Learned estimates of DFT results for materials that may not exist (not first-principles results)

At the ML-r2SCAN meta-GGA level, amorphous Si19.9Al15Y5.7O36.2N23.1 (remark: a learned potential made the glass) shows a predicted gap with tail states of 3.4 eV. According to ML-HSE06 hybrid DFT, amorphous La-Si-Ti-O (cation ratio La:Si:Ti = 48:48:4) (remark: a learned potential made the glass) has a predicted gap with tail states of 5.4 eV. At the ML-HSE06 hybrid DFT level, amorphous Sb13Ge8S48Te31 (remark: a learned potential made the glass) shows a predicted gap without tail states of 1.7 eV. At the ML-HSE06 hybrid DFT level, amorphous silicon-antimony-selenium-sulfur (11 at.% Si, 9 at.% Sb, 56 at.% Se and 24 at.% S) (remark: a learned potential made the glass) shows a predicted gap without tail states of 2.2 eV. At the ML-r2SCAN meta-GGA level, amorphous Al22.5Si18.4O36.7N22.5 (remark: a learned potential made the glass) shows a predicted gap with tail states of 3.4 eV. At the ML-r2SCAN meta-GGA level, amorphous Si-Sc-La-O (cation ratio Si:Sc:La = 73:23:4) (remark: a learned potential made the glass) shows a predicted gap with tail states of 4.4 eV. According to ML-HSE06 hybrid DFT, amorphous As60Al40 oxynitride with 32% N (remark: a learned potential made the glass) has a predicted gap with tail states of 3.6 eV. According to ML-HSE06 hybrid DFT, amorphous La35Si33Ta32 oxynitride with 32% N (remark: a learned potential made the glass) has a predicted gap with tail states of 3.8 eV. At the ML-HSE06 hybrid DFT level, amorphous Ge14Si9Se46S31 (remark: a learned potential made the glass) shows a predicted gap without tail states of 2.7 eV. At the ML-HSE06 hybrid DFT level, amorphous Si-Mg-O (cation ratio Si:Mg = 69:31) (remark: a learned potential made the glass) shows a predicted gap with tail states of 5.5 eV. At the ML-HSE06 hybrid DFT level, amorphous Y18.9Si15.3Sc6O43.7N16.2 (remark: a learned potential made the glass) shows a predicted gap with tail states of 4.3 eV. At the ML-r2SCAN+D3 level, amorphous arsenic-antimony-selenium (32 at.% As, 9 at.% Sb and 59 at.% Se) (remark: a learned potential made the glass) shows a predicted gap without tail states of 1.6 eV. At the ML-r2SCAN meta-GGA level, amorphous Si29.2Y8.2O46.3N16.3 (remark: a learned potential made the glass) shows a predicted gap with tail states of 3.7 eV. According to ML-HSE06 hybrid DFT, amorphous Ge-Ti-Al-O (cation ratio Ge:Ti:Al = 35:34:31) (remark: a learned potential made the glass) has a predicted gap with tail states of 4.4 eV. At the ML-r2SCAN meta-GGA level, amorphous Y60Mg40 oxynitride with 38% N (remark: a learned potential made the glass) shows a predicted gap with tail states of 2.4 eV. According to ML-r2SCAN meta-GGA, amorphous La27.4Ge14.1O36.9N21.6 (remark: a learned potential made the glass) has a predicted gap with tail states of 2.7 eV. At the ML-HSE06 hybrid DFT level, amorphous germanium-tellurium (72 at.% Ge and 28 at.% Te) (remark: a learned potential made the glass) shows a predicted gap without tail states of 1.3 eV. According to ML-r2SCAN+D3, amorphous Si10Ge4S81Se5 (remark: a learned potential made the glass) has a predicted gap without tail states of 2.5 eV. According to ML-HSE06 hybrid DFT, amorphous Si33Mg4.9O44N18 (remark: a learned potential made the glass) has a predicted gap with tail states of 4.6 eV. At the ML-HSE06 hybrid DFT level, amorphous germanium-antimony-tellurium (53 at.% Ge, 16 at.% Sb and 31 at.% Te) (remark: a learned potential made the glass) shows a predicted gap without tail states of 1.3 eV. At the ML-r2SCAN+D3 level, amorphous germanium-arsenic-sulfur (18 at.% Ge, 45 at.% As and 37 at.% S) (remark: a learned potential made the glass) shows a predicted gap without tail states of 1.6 eV. At the ML-r2SCAN+D3 level, amorphous Ge48Sb12S40 (remark: a learned potential made the glass) shows a predicted gap without tail states of 1.3 eV. According to ML-r2SCAN meta-GGA, amorphous Sb82Sr18 oxynitride with 9% N (remark: a learned potential made the glass) has a predicted gap with tail states of 2.4 eV. At the ML-HSE06 hybrid DFT level, amorphous germanium-silicon-selenium (18 at.% Ge, 21 at.% Si and 61 at.% Se) (remark: a learned potential made the glass) shows a predicted gap without tail states of 2.5 eV. According to ML-HSE06 hybrid DFT, amorphous Si33.6Al4.6O37.1N24.7 (remark: a learned potential made the glass) has a predicted gap with tail states of 4.7 eV. At the ML-r2SCAN meta-GGA level, amorphous Mg/Y-doped SiO2 (11 cation % Mg and 9 cation % Y) (remark: a learned potential made the glass) shows a predicted gap with tail states of 4.7 eV. At the ML-HSE06 hybrid DFT level, amorphous silicon-arsenic-tellurium-selenium (8 at.% Si, 21 at.% As, 44 at.% Te and 27 at.% Se) (remark: a learned potential made the glass) shows a predicted gap without tail states of 1.7 eV. At the ML-r2SCAN meta-GGA level, amorphous Si23.1Al14.2O53.3N9.4 (remark: a learned potential made the glass) shows a predicted gap with tail states of 3.9 eV. At the ML-HSE06 hybrid DFT level, amorphous germanium-arsenic-tellurium-selenium (19 at.% Ge, 37 at.% As, 35 at.% Te and 9 at.% Se) (remark: a learned potential made the glass) shows a predicted gap without tail states of 1.5 eV. At the ML-r2SCAN+D3 level, amorphous gallium-silicon-antimony (5 at.% Ga, 67 at.% Si and 28 at.% Sb) (remark: a learned potential made the glass) shows a predicted gap without tail states of 1.4 eV. At the ML-r2SCAN meta-GGA level, amorphous Si-Mg-Ti-O (cation ratio Si:Mg:Ti = 35:34:31) (remark: a learned potential made the glass) shows a predicted gap with tail states of 3.2 eV. According to ML-r2SCAN meta-GGA, amorphous Si26.4Mg12.4O53.2N8 (remark: a learned potential made the glass) has a predicted gap with tail states of 3.7 eV.